Rough figures, taken from calculations and perturbed at random

[approximate HSE06] alpha-quartz silica (P3_221), N incorporated on the O sublattice neighboring F incorporated on the O sublattice (remark: F_O–N_O(0) has rearranged away from the named sites): pairing energy for F_O (q = +1) + N_O (q = -1) -> (F_O–N_O) (q = 0) (isolated defects minus complex) = 3.37 eV
[approximate HSE06] cubic Y2O3 (Ia-3), Ca on Y's site next to interstitial H: pairing energy for Fermi energy at mid-gap (isolated defects minus complex) = 0.37 eV
[approximate HSE06] ordered Hf0.5Zr0.5O2 (Pc), Sr incorporated on the Hf sublattice neighboring F incorporated on the O sublattice, ordered alloy structure: pairing energy for neutral pair from neutral constituents (isolated defects minus complex) = 4.36 eV
[approximate HSE06] 4H-SiC (P63mc), P on C's site next to interstitial N (remark: N_i can rearrange into a lower defect): pairing energy for P_C (q = +1) + N_i (q = +1) -> (P_C–N_i) (q = +2) (isolated defects minus complex) = -0.54 eV
[approximate HSE06] gallium nitride (GaN), N vacancy defect neighboring Sc incorporated on the Ga sublattice: pairing energy for Sc_Ga (q = 0) + v_N (q = -1) -> (Sc_Ga–v_N) (q = -1) (isolated defects minus complex) = 0.43 eV
[approximate HSE06] aluminum arsenide (AlAs), C incorporated on the As sublattice neighboring Be incorporated on the Al sublattice (remark: Be_Al–C_As(0) may not be converged): pairing energy for Be_Al (q = -1) + C_As (q = -1) + 2 h⁺ -> (Be_Al–C_As) (q = 0) (isolated defects minus complex) = -0.17 eV
[approximate HSE06] IGZO (InGaZnO4) (P2/m), Si incorporated on the Ga sublattice neighboring Hf incorporated on the In sublattice, ordered alloy structure: pairing energy for neutral pair from neutral constituents (isolated defects minus complex) = -0.29 eV
[approximate HSE06] monoclinic hafnium oxide, interstitial Cu neighboring La incorporated on the Hf sublattice: pairing energy for La_Hf (q = 0) + Cu_i (q = +2) -> (La_Hf–Cu_i) (q = +2) (isolated defects minus complex) = 0.83 eV
[approximate HSE06] diamond (carbon), C self-interstitial neighboring a S substitutional (remark: the host may rearrange around S_C–C_i(0)): pairing energy for neutral pair from neutral constituents (isolated defects minus complex) = 5.79 eV
[approximate HSE06] zircon-type hafnium silicate, Hf vacancy defect neighboring antisite Si on the Hf sublattice (remark: Si_Hf–v_Hf(-4) may not be converged; v_Hf(-4) may not be converged): pairing energy for Si_Hf (q = 0) + v_Hf (q = -4) -> (Si_Hf–v_Hf) (q = -4) (isolated defects minus complex) = 3.43 eV
[approximate HSE06] theta-alumina, Al vacancy defect neighboring Mg incorporated on the Al sublattice (remark: Mg_Al–v_Al can rearrange into a lower defect): pairing energy for neutral pair from neutral constituents (isolated defects minus complex) = 0.38 eV
[approximate HSE06] bixbyite In2O3 (Ia-3), Al on In's site next to N on O's site: pairing energy for neutral pair from neutral constituents (isolated defects minus complex) = 0.02 eV
[approximate HSE06] calcium fluoride (CaF2) (Fm-3m), interstitial H neighboring La incorporated on the Ca sublattice: pairing energy for neutral pair from neutral constituents (isolated defects minus complex) = 4.13 eV
[approximate HSE06] germanium (Ge), vacancy neighboring a P substitutional: pairing energy for neutral pair from neutral constituents (isolated defects minus complex) = 1.61 eV
[approximate HSE06] zinc oxide (ZnO), S incorporated on the O sublattice neighboring S incorporated on the O sublattice: pairing energy for neutral pair from neutral constituents (isolated defects minus complex) = -0.29 eV
[approximate HSE06] beta-silicon nitride, P incorporated on the Si sublattice neighboring O incorporated on the N sublattice (remark: the host may rearrange around O_N(-1)): pairing energy for O_N (q = -1) + P_Si (q = +1) -> (O_N–P_Si) (q = 0) (isolated defects minus complex) = 2.95 eV
[approximate HSE06] gallium arsenide (GaAs), Te incorporated on the As sublattice neighboring Be incorporated on the Ga sublattice: pairing energy for neutral pair from neutral constituents (isolated defects minus complex) = 2.04 eV
[approximate HSE06] hexagonal lanthanum oxide, O vacancy defect neighboring an O vacancy defect: pairing energy for v_O (q = 0) + v_O (q = +1) -> (v_O–v_O) (q = +1) (isolated defects minus complex) = 0.27 eV
[approximate HSE06] silicon (Si), Zn substitutional neighboring a Sb substitutional: pairing energy for Fermi energy at the conduction band edge (isolated defects minus complex) = 1.05 eV
[approximate HSE06] cadmium telluride (CdTe), P incorporated on the Te sublattice neighboring In incorporated on the Cd sublattice: pairing energy for neutral pair from neutral constituents (isolated defects minus complex) = 2.05 eV
[approximate HSE06] β-gallium oxide (C2/m), Zr incorporated on the Ga sublattice neighboring Fe incorporated on the Ga sublattice: pairing energy for Fe_Ga (q = -1) + Zr_Ga (q = +1) -> (Fe_Ga–Zr_Ga) (q = 0) (isolated defects minus complex) = 0.26 eV
[approximate HSE06] Si2N2O (Cmc21), F on O's site next to a vacancy of O: pairing energy for Fermi energy at mid-gap (isolated defects minus complex) = 0.12 eV
[approximate HSE06] monoclinic ZrO2 (P21/c), Al on Zr's site next to F on O's site: pairing energy for Al_Zr (q = 0) + F_O (q = +1) -> (Al_Zr–F_O) (q = +1) (isolated defects minus complex) = -0.22 eV
[approximate HSE06] ZnTe (F-43m), Al on Zn's site next to a vacancy of Te (remark: the host may rearrange around Al_Zn–v_Te(-1); Al_Zn–v_Te can rearrange into a lower defect; v_Te can rearrange into a lower defect): pairing energy for Al_Zn (q = +1) + v_Te (q = 0) + 2 e⁻ -> (Al_Zn–v_Te) (q = -1) (isolated defects minus complex) = 2 eV